1. Zn3Te2Se (P3m1): ML-r2SCAN+rVV10 K0 56 GPa
2. NaCuMo4S11 (P-1): ML-r²SCAN K0 31.2 GPa
3. BaVF2 (I4mm): ML-r2SCAN+rVV10 K0 65 GPa
4. Li5OsO5 (C2/m): ML-r²SCAN K0 100 GPa
5. TaVAgW (P4mm): ML-r²SCAN K0 178 GPa
6. Mg11Mo12O48 (C2/m): ML-r2SCAN+U K0 61 GPa
7. Sc7TaN8 (Fm-3m): ML-r²SCAN K0 232 GPa
8. Ba8Si6Ni3SnGe18Rh4 (P-3m1): ML-r²SCAN K0 75 GPa
9. La6Zn4O13 (Cm): ML-r2SCAN+U K0 119 GPa
10. GaAl2Se3 (C2/m): ML-r²SCAN K0 19.0 GPa
11. Pt4Cu5 (I4/mmm): ML-r²SCAN K0 208 GPa
12. Ni3Rh2O6 (C2/m): ML-r2SCAN+U K0 176 GPa